## KIn2RbF6 (space group P-1)
ML-r²SCAN+U+rVV10 results
hole effective mass mp*: 2.5 m_e

## ZrNp4S10 (space group I4/m)
ML-r²SCAN results
hole effective mass mp*: 3 m_e

## Ba3Sb3Se2S4F3 (space group P-6m2)
ML-r²SCAN+rVV10 results
hole effective mass mp*: 0.6 m_e

## MgAlSbTe (space group Pmn21)
ML-r²SCAN+rVV10 results
hole effective mass mp*: 0.6 m_e

## Y3SnAuSe6 (space group I-4)
ML-r²SCAN+rVV10 results
hole effective mass mp*: 0.7 m_e

## In2(N2H6)F8·2H2O (space group P-1)
ML-r²SCAN+rVV10 results
hole effective mass mp*: 12 m_e

## SbSF (space group P63/mmc)
ML-r²SCAN results
hole effective mass mp*: 0.7 m_e

## NaGa5S8 (space group Pmmn)
ML-r²SCAN+rVV10 results
hole effective mass mp*: 1.6 m_e

## Fr2KPbF6 (space group Fm-3m)
ML-r²SCAN results
hole effective mass mp*: 6 m_e

## RbAgZrSeS2 (space group P21/m)
ML-r²SCAN+rVV10 results
hole effective mass mp*: 0.7 m_e

## Cr2GaSbO6 (space group R3)
ML-r²SCAN+U results
hole effective mass mp*: 3.0 m_e

## LaMnAuSe3 (space group Cmcm)
ML-r²SCAN+rVV10 results
hole effective mass mp*: 1.0 m_e

## Fe2SnTeSBr6 (space group P-3)
ML-r²SCAN+U+rVV10 results
hole effective mass mp*: 4 m_e

## C12H17F2NO4 (space group P-1)
ML-r²SCAN+rVV10 results
hole effective mass mp*: 14 m_e

## NiSO4 (space group P21/c)
ML-r²SCAN+U results
hole effective mass mp*: 6 m_e

## Na3GdCl6 (space group P21/c)
ML-r²SCAN+rVV10 results
hole effective mass mp*: 5 m_e